Surrogate-model predictions

compound	space group	case	functional	result
monoclinic HfO2	-	single Sc atom replacing Hf and Fe substituting for Hf side by side	ML-HSE06	binding energy of the -3 complex -0.36 eV
4H-SiC	P63mc, hexagonal	complex of a vanadium interstitial and a Co interstitial	ML-DFT-HSE06	pair binding energy (Fermi level in the middle of the gap, positive means attraction) 0.44 eV